ML estimates for known or invented materials (not simulated directly):

With ML-r2SCAN, we obtain for Eu2Cu4Sn4W [R3m] an interband ε2 (2 eV) of 18.6.

Calculations on ZrNb3Ru4 [Pmmm] with ML-r2SCAN yield an interband ε2 (2 eV) of 24.3.

Calculations on Y5Mg3Zn2Cu5Pd5 [P3m1] with ML-r2SCAN yield an interband ε2 (2 eV) of 9.7.

With ML-r2SCAN, we obtain for Ti2CBi [P63/mmc] an interband ε2 (2 eV) of 16.0.

With ML-r2SCAN, we obtain for Pd2Rh3Pt [R-3m] an interband ε2 (2 eV) of 22.7.

With ML-r2SCAN, we obtain for Hf5Ni4 [C2/m] an interband ε2 (2 eV) of 20.1.

With ML-r2SCAN+rVV10, we obtain for Sb2As5P9 [Pmm2] an interband ε2 (2 eV) of 19.2.

Calculations on CuBi3 [R-3m] with ML-r2SCAN+rVV10 yield an interband ε2 (2 eV) of 21.0.

Calculations on CoRuRhMg [F-43m] with ML-r2SCAN yield an interband ε2 (2 eV) of 28.6.

Calculations on Nb2NiTe6 [C2/m] with ML-r2SCAN+rVV10 yield an interband ε2 (2 eV) of 12.1.

With ML-r2SCAN+rVV10, we obtain for GeSb2Te5 [C2/m] an interband ε2 (2 eV) of 21.5.

With ML-r2SCAN, we obtain for Ca4LaHf3C8 [R-3m] an interband ε2 (2 eV) of 8.0.